Formula & Space group & Method & Birefringence δ \\
\hline
Sr6TiO8 & Fm-3m & ML-HSE06 & 0.000 \\
lithium magnesium nitride (Li$_{11}$Mg$_{2}$N$_{5}$) & P6$_{3}$/mmc & ML-HSE06 & 0.063 \\